Surrogate-model predictions for materials that may not exist.

We ran ML-HSE06 + spin-orbit coupling on the junction between In0.4375Ga0.5625As and In0.25Al0.75As on a (110) GaAs substrate (remark: this method failed a lab check) and found that its CBO (In0.25Al0.75As relative to In0.4375Ga0.5625As) is 0.37 eV.
We ran ML-HSE06 + spin-orbit coupling on In0.125Ga0.875As0.9375Sb0.0625/Si0.5Ge0.5 on Si0.75Ge0.25(001) (remark: this method failed a lab check) and found that its CBO (Si0.5Ge0.5 relative to In0.125Ga0.875As0.9375Sb0.0625) is -0.03 eV.
When the junction between GaAs and InAs on a (110) In0.1875Al0.6875Ga0.125P substrate is calculated with ML-HSE06 + spin-orbit coupling (remark: this method failed a lab check), the CBO (InAs relative to GaAs) is -0.81 eV.
When the junction between Si0.125Ge0.875 and Ge on a (001) GaAs substrate is calculated with ML-HSE06 + spin-orbit coupling (remark: this method failed a lab check), the CBO (Ge relative to Si0.125Ge0.875) is -0.02 eV.
When the junction between InAs and In0.375Ga0.625As on a (001) GaAs substrate is calculated with ML-HSE06 + spin-orbit coupling (remark: this method failed a lab check), the CBO (In0.375Ga0.625As relative to InAs) is 0.28 eV.
We ran ML-HSE06 + spin-orbit coupling on GaAs0.625Sb0.375/GaAs on InP(110) (remark: this method failed a lab check) and found that its CBO (GaAs relative to GaAs0.625Sb0.375) is -0.27 eV.
When the junction between In0.125Al0.875As0.5625P0.4375 and Ge on a (001) GaAs substrate is calculated with ML-HSE06 + spin-orbit coupling (remark: this method failed a lab check), the CBO (Ge relative to In0.125Al0.875As0.5625P0.4375) is 0.06 eV.
When the junction between In0.6875Al0.3125As0.25Sb0.75 and In0.4375Ga0.5625As0.0625Sb0.9375 on a (001) GaSb substrate is calculated with ML-HSE06 + spin-orbit coupling (remark: this method failed a lab check), the CBO (In0.4375Ga0.5625As0.0625Sb0.9375 relative to In0.6875Al0.3125As0.25Sb0.75) is -0.10 eV.